{"formula": "FeMnH6N2O2", "sg": "P2/c", "xc": "ML-r2SCAN+rVV10", "universal anisotropic index": 1.59}